Machine-learning estimates, not calculations

crystal & symmetry & case & theory & result \\
\hline
ferroelectric orthorhombic HfO2 & - & W_Hf-H_i pair & ML-estimated DFT-HSE06 & binding energy (positive if bound) for Fermi level at the host's own trapped hole's level -0.07 eV \\
4H-SiC & P63mc, #186 & Cu_C-C_i pair & ML-estimated DFT-HSE06 & binding energy (positive if bound) for Fermi level in the middle of the gap 3.27 eV \\
zinc-blende GaAs & F-43m & Mg on Ga's site next to W on Ga's site & ML-estimated DFT-HSE06 & binding energy (positive if bound) for Mg_Ga^- + W_Ga^+ → (Mg_Ga-W_Ga)^0 0.35 eV \\
wurtzite GaN & P63mc & Be on Ga's site next to W on Ga's site & ML-estimated DFT-HSE06 & binding energy (positive if bound) for Be_Ga^- + W_Ga^2+ → (Be_Ga-W_Ga)^+ 1.04 eV \\
diamond-cubic Ge & Fd-3m & Hf on Ge's site next to P on Ge's site & surrogate DFT-HSE06 & binding energy (positive if bound) for neutral defects 0.35 eV \\
monoclinic ZrO2 & P21/c & Sr on Zr's site next to a vacancy of Zr & surrogate DFT-HSE06 & binding energy (positive if bound) for Sr_Zr^2- + V_Zr^2- → (Sr_Zr-V_Zr)^4- 0.74 eV \\
Si & - & Ag_Si-N_i pair & ML-estimated DFT-HSE06 & binding energy (positive if bound) for Ag_Si^0 + N_i^+ → (Ag_Si-N_i)^+ 1.16 eV \\
sapphire (Al2O3) & - & As_Al-Be_Al pair & surrogate DFT-HSE06 & binding energy (positive if bound) for As_Al^2- + Be_Al^- → (As_Al-Be_Al)^3- -0.53 eV \\